Estimates, from a fitted model

# ML-estimated atomic volume [Å³ per atom]; ML-estimated microhardness [GPa]
cubic Ca2.85Mg0.15AsCl3 (Pm-3m), 26.7 2.18
Ge4HPt3, 15.42 5.4
Sr3IrSe0.12S2.88F3O12, 13.44 3.07
CsGaV3HO10, 14.82 4.61
RbV3Mo2O12, 14.29 6.3
Ca11Ge4SeO18, 14.89 5.7
H5AuC5GaClO, 13.34 1.76
FeH4KO9P2, 11.03 3.73
triclinic Si2As3 (P-1), 22.1 4.41
Mo2PbSe2S11, 24.5 1.24
H10S16Sn2Zn7, 18.92 1.75
Rb3Mo2BrO7, 20.6 1.44
MgZnH4N4O10, 10.93 1.33
K4Li2CaH16N8, 11.12 2.09
rhombohedral KGe4Nb3O12 (R3c), 14.86 6.8
Na2ZrH6, 10.52 2.41
BiH2ClO2, 13.81 1.38
NaIn2H9C5O12, 10.72 2.09
CaAl3Si2HO9, 10.93 10.8
CdCu3, 13.74 2.45
Lu0.1KMn0.9, 36.3 0.77
CaHC3O6, 11.27 3.05
Na5TlO4, 14.78 2.04
P3Pb5I0.5N0.5O12, 15.32 2.58
FeH6C6Se2Cl2O2, 14.36 1.72
BaLa2NiO5, 15.13 6.0
CaNiHPO5, 10.34 6.0
ZnAg2C4N4O4, 15.36 2.25
Be2MgH6, 8.94 3.84
Sb2H6C3Cl14O, 20.9 0.71
BO4C6I3, 20.7 2.42
As4BaBiO14Rb3, 17.29 2.83